Predictions of a model fitted to DFT for real and hypothetical materials

Q: What does ML-DFT (r2SCAN) give for orthorhombic Lu<sub>2</sub>O<sub>4</sub> in Fmmm, orthorhombic?
A: The shear modulus is 65 GPa.

Q: What does ML-r2SCAN+rVV10 give for orthorhombic O<sub>2</sub>PtRb<sub>2</sub> in Immm, orthorhombic (for T = 300 K)?
A: The isotopically pure lattice thermal conductivity is 8 W/(m K).

Task: estimate the ML-r2SCAN+rVV10 result for amorphous Hf66W34 oxide (remark: a learned potential made the glass).
Answer: Young's modulus 87 GPa

Q: What does ML-r2SCAN+rVV10 give for glassy W<sub>0.7</sub>B<sub>0.3</sub>O<sub>1.92</sub>N<sub>0.42</sub> (remark: a learned potential made the glass)?
A: The formation energy is -2.0 eV/atom.

Task: estimate the ML-DFT (r2SCAN) result for tetragonal HfOS (hafnium oxysulfide) in P4/nmm, tetragonal.
Answer: electronic permittivity by r2SCAN 8

Q: What does ML-HSE06 + spin-orbit coupling give for the junction between In<sub>0.0625</sub>Al<sub>0.4375</sub>Ga<sub>0.5</sub>P and AlAs<sub>0.75</sub>P<sub>0.25</sub> on a (001) GaAs substrate (remark: this method failed a lab check)?
A: The electron barrier from the first layer into the second is 0.0 eV.

Task: estimate the ML-DFT (r2SCAN) result for monoclinic AlMo<sub>2</sub> in P2<sub>1</sub>/m, monoclinic.
Answer: formation energy -0.2 eV/atom

Task: estimate the ML model of a learned potential result for amorphous Si59La41 oxide.
Answer: density 4.1 g/cm³

Task: estimate the ML-r2SCAN+rVV10 with HSE06 band edges result for a Cu (111)/Hf-terminated SrHfO<sub>3</sub> (101) stack.
Answer: electron barrier 2.7 eV

Q: What does ML-DFT (r2SCAN) give for V24Ga3Cu2Ge3 in I-4m2?
A: The plasma frequency is 1.9 eV.

Task: estimate the ML-r2SCAN+rVV10 result for monolayer WSe2 on Cu3Au(111).
Answer: unrelaxed work of separation 0.7 J/m²

Q: What does ML-r2SCAN+rVV10 give for amorphous Ge34Sb13Se40Zr13 (remark: a learned potential made the glass)?
A: The formation energy is -0.3 eV/atom.

Q: What does ML-r2SCAN+rVV10 give for glassy H<sub>43</sub>Si<sub>33</sub>N<sub>15</sub>O<sub>9</sub> (2.671 g/cm3) (remark: a learned potential made the glass)?
A: The formation energy is -0.5 eV/atom.

Task: estimate the ML-r2SCAN+rVV10 result for a rhombohedral CaGe<sub>3</sub>Te<sub>4</sub>(11-26) slab in R3m, rhombohedral.
Answer: surface energy 0.4 J/m2

Task: estimate the ML-r2SCAN+rVV10 result for glassy Si<sub>0.82</sub>Y<sub>0.18</sub>O<sub>1.64</sub>N<sub>0.18</sub> (remark: a learned potential made the glass).
Answer: Young's modulus 85 GPa

Task: estimate the ML-r2SCAN with HSE06 band edges result for Cl replacing O in monoclinic MgO<sub>4</sub>Zn<sub>3</sub> in Cm, monoclinic (remark: further charges may be stable).
Answer: transition level above valence band (+1/0) 3.0 eV

Q: What does ML-DFT (r2SCAN) give for the Ni<sub>5</sub>Ga<sub>3</sub>/InAlAs<sub>2</sub> (001) interface?
A: The interface energy is 1.0 J/m².

Q: What does ML-r2SCAN+rVV10 give for the (010) surface of RbTiO(AsO4) in Pna21?
A: The ionization potential is 5.7 eV.

Q: What does ML-r2SCAN+rVV10 give for glassy Si<sub>0.06</sub>B<sub>0.41</sub>C<sub>0.24</sub>N<sub>0.29</sub> (2.542 g/cm3) (remark: a learned potential made the glass)?
A: The Young's modulus is 268 GPa.

Q: What does ML-DFT (r2SCAN) give for cubic Cu<sub>3</sub>Ga<sub>3</sub>Pt<sub>4</sub> in I-43d, cubic?
A: The formation energy is -0.4 eV/atom.

Task: estimate the ML-r2SCAN+rVV10 result for glassy Hf<sub>0.57</sub>Al<sub>0.43</sub>O<sub>1.32</sub>N<sub>0.31</sub> (remark: a learned potential made the glass).
Answer: formation energy -3.1 eV/atom

Q: What does ML-DFT (r2SCAN) give for the (001) facet of orthorhombic KReO<sub>4</sub> (potassium tetraoxorhenate(VII)) in Pnma, orthorhombic (from the bulk band edges)?
A: The ionization potential is 8.2 eV.

Q: What does ML-HSE06 + spin-orbit coupling give for the junction between Al<sub>0.5</sub>Ga<sub>0.5</sub>Sb and Al<sub>0.4375</sub>Ga<sub>0.5625</sub>As<sub>0.125</sub>Sb<sub>0.875</sub> on a (001) GaSb substrate (remark: this method failed a lab check)?
A: The electron barrier from the first layer into the second is -0.1 eV.

Q: What does ML-r2SCAN+rVV10 give for the rhombohedral KLuS<sub>2</sub> (10-14)/hexagonal Zr<sub>5</sub>Al<sub>3</sub>C (10-10) interface (remark: this method failed a lab check)?
A: The work of separation is 1.1 J/m².

Q: What does ML-DFT (r2SCAN) give for the In impurity in Cu at T = 900 K?
A: The free energy of segregation to grain boundaries is -0.5 eV.

Task: estimate the ML-r2SCAN+rVV10 result for the B2 TiTc (110)/bcc Li (100) interface (remark: this method failed a lab check).
Answer: work of separation 2.1 J/m²

Task: estimate the ML-r2SCAN+rVV10 with HSE06 band edges result for bcc Cr (100)/orthorhombic Bi<sub>2</sub>TeO<sub>5</sub> (100) (remark: this method failed a lab check).
Answer: electron barrier 1.1 eV

Q: What does ML-DFT (r2SCAN) give for Y2WCrSi2C in Cm, monoclinic?
A: The plasma frequency is 2.0 eV.

Task: estimate the ML model of a dielectric-dependent hybrid + spin-orbit coupling result for the junction between KTaO<sub>3</sub> and SrHf<sub>0.25</sub>Ti<sub>0.75</sub>O<sub>3</sub> on a (001) SrTiO<sub>3</sub> substrate (remark: this method failed a lab check).
Answer: hole barrier from the first layer into the second -0.2 eV

Q: What does ML-r2SCAN+rVV10 with HSE06 band edges give for the rutile CoF<sub>2</sub> (101)/tetragonal PbTiO<sub>3</sub> (100) heterointerface?
A: The valence offset (film less substrate) is -0.4 eV.

Q: What does ML-r2SCAN+rVV10 with HSE06 band edges give for the cubic AlP (100)/SiC (100) (F-43m) heterointerface, fit 2?
A: The valence offset (film less substrate) is 0.3 eV.

Task: estimate the ML-HSE06 + spin-orbit coupling result for the junction between Al<sub>0.6875</sub>Ga<sub>0.3125</sub>As<sub>0.25</sub>P<sub>0.625</sub>Sb<sub>0.125</sub> and Zn<sub>0.125</sub>Mg<sub>0.875</sub>S on a (001) GaAs<sub>0.875</sub>Sb<sub>0.125</sub> substrate (remark: this method failed a lab check).
Answer: electron barrier from the first layer into the second 0.3 eV